Task: estimate the ML-r2SCAN meta-GGA result for RbZnN (10-15) (space group P63/mmc).
Answer: surface energy per unit area 0.38 J/m2

Task: estimate the ML-r2SCAN+U result for BaInMoF6 (11-20) (space group P-3).
Answer: surface energy per unit area 0.27 J/m2

Q: What does ML-r2SCAN+rVV10 give for Sr2PtO3 (112) (space group Immm)?
A: The surface energy per unit area is 1.23 J/m2.

Q: What does ML-r2SCAN meta-GGA give for Sr2MnGe2O7 melilite (102)?
A: The surface energy per unit area is 0.91 J/m2.

Task: estimate the ML-r2SCAN meta-GGA result for the (110) surface of Ta2Mo2C3 (space group Pmn21).
Answer: surface energy per unit area 2.52 J/m2

Q: What does ML-r2SCAN meta-GGA give for Ca3Sc2SiS4 (100) (space group Cm)?
A: The surface energy per unit area is 0.52 J/m2.

Task: estimate the ML-r2SCAN meta-GGA result for TiAl9Ni9C4 (20-21) (space group P-3m1).
Answer: surface energy per unit area 1.87 J/m2

Q: What does ML-r2SCAN+rVV10 give for CaAu2Zn5 (010) (space group Immm)?
A: The surface energy per unit area is 1.06 J/m2.

Task: estimate the ML-r2SCAN meta-GGA result for the (001) surface of MgInSb (space group P4/nmm).
Answer: surface energy per unit area 0.23 J/m2

Task: estimate the ML-r2SCAN meta-GGA result for Mg3ZnC (310) (space group Pm-3m).
Answer: surface energy per unit area 1.02 J/m2

Task: estimate the ML-r2SCAN+U+rVV10 result for CeO(NO3)2 (010) (space group Cmc21).
Answer: surface energy per unit area 0.19 J/m2

Task: estimate the ML-r2SCAN meta-GGA result for Ti4CoAg4P3 (012) (space group Pm).
Answer: surface energy per unit area 1.30 J/m2